Estimates, from a fitted model

For each compound: ML-estimated band gap [eV]; ML-estimated enthalpy of formation [eV/atom]; ML-estimated shear modulus [gigapascals]; ML-estimated room-temperature thermal conductivity [W/mK]; ML-estimated mean atomic volume [Å³]
As<sub>0.47</sub>B<sub>0.53</sub> = 1.75, -0.19, 130, 1045, 13.54
KYS<sub>2</sub>O<sub>6</sub> = 5.78, -2.28, 18, 2.01, 15.34
Sr<sub>3</sub>Fe<sub>2</sub>P<sub>4</sub>O<sub>16</sub> = 2.61, -2.76, 41, 2.89, 12.84
calcium bismuth sulfide CaBiS<sub>3</sub> (P2<sub>1</sub>2<sub>1</sub>2<sub>1</sub>, orthorhombic) = 1.29, -1.09, 23, 0.87, 24.5
CrCo(BiO3)2 = 1.60, -1.56, 45, 1.74, 12.61
barium tantalum indium oxide Ba<sub>6</sub>Ta<sub>5</sub>In<sub>5</sub>O<sub>26</sub> = 3.80, -2.89, 63, 2.16, 14.37
CdMg<sub>2</sub>TeO<sub>6</sub> = 3.92, -2.09, 68, 4.46, 11.35
Mg2FeAsS6 (P21/c) = 1.66, -0.84, 21, 1.96, 21.4
Ag1.9Li0.1ZnSnS4 = 1.94, -0.51, 18, 0.94, 22.8
Ge<sub>0.24</sub>TePb<sub>0.76</sub> = 0.32, -0.32, 21, 1.17, 31.9
rubidium aluminum sulfide Rb<sub>2</sub>Al<sub>4</sub>S<sub>7</sub> = 4.21, -1.52, 14, 1.53, 25.6
AlVS<sub>2</sub>O<sub>8</sub> (P2<sub>1</sub>/c, monoclinic) = 2.83, -2.05, 30, 3.04, 12.40
Si<sub>0.8</sub>Ge<sub>0.2</sub>C = 2.84, -0.29, 190, 128, 10.63
HoV2BiS8 = 1.01, -1.00, 21, 1.11, 22.0
BiBSe<sub>3</sub> = 1.16, -0.27, 14, 0.91, 24.2
ZrTeO = 1.23, -2.36, 30, 4.67, 20.5
Cs<sub>2</sub>TeCl<sub>0.08</sub>I<sub>5.92</sub> = 1.51, -0.88, 6.2, 0.447, 44.3
ErIO = 4.46, -2.99, 25, 3.07, 23.4
Tm0.62Lu0.38VO4 = 3.64, -3.16, 55, 6.3, 12.94
K2Mn3Ge3CN8 = 2.68, -0.36, 40, 4.21, 14.50
cesium zirconium hydride Cs<sub>2</sub>ZrH<sub>6</sub> = 3.93, -0.42, 11, 2.03, 18.43
holmium manganese oxide Ho<sub>3</sub>MnO<sub>7</sub> = 1.96, -3.30, 80, 1.79, 12.27
NbClTe<sub>2</sub>O<sub>7</sub> = 3.15, -1.66, 31, 2.25, 15.99
rubidium gadolinium magnesium telluride RbGdMgTe<sub>3</sub> = 2.41, -1.40, 13, 0.89, 35.5